Within ML-r2SCAN+rVV10, amorphous Ti19Se67P14 (remark: a learned potential made the glass) is found to have a density of 4.07 g cm⁻³. Within ML-r2SCAN+rVV10, amorphous Al70Ir19Hf11 oxide (remark: a learned potential made the glass) is found to have a density of 5.33 g cm⁻³.